Every entry in this file is a machine-learned estimate of what the listed functional would return, not a calculated or measured result. Some random noise has been added.

For the W_Cd substitutional defect adjacent to a single Ag interstitial in zinc-blende CdTe, the pair stabilization energy (energy saved by combining two neutral defects into a neutral complex) at the ML-HSE06 level of theory is about 0.39 eV.
For the best-site segregation energy (interface minus semiconductor interior) for the Ru interstitial at the junction of LaZn and SiGe(110) (remark: an idealized interface), the ML-r2SCAN value is -2.2 eV.
The short answer is that the ML-r2SCAN interface segregation energy (lowest-energy interface site minus semiconductor bulk site) for one P atom in place of a host Si atom at the interface of NiAs on SiGe(001) (remark: an idealized interface) is about -1.1 eV.
For S at an interstitial site at the buried interface of BaGe6-covered Si(110) (remark: an idealized interface), the ML-r2SCAN dopant segregation energy (positive if the dopant prefers the semiconductor interior to every interface site) is -4.6 eV.
Based on ML-r2SCAN, the relaxed separation work for the interface between Tl(0001) and W2C(111) (ζ-Fe2N structure) containing Mn at a dose of 1.2e15 cm^-2 (remark: not checked against measurements) is estimated at 2.0 J/m2.
The ML-HSE06 result for the interstitial-to-cluster binding energy of the dopant-decorated vacancy Te4V in Si (Fd-3m) with one Zn atom in an interstitial position attached (remark: all defects neutral) is about 0.2 eV.
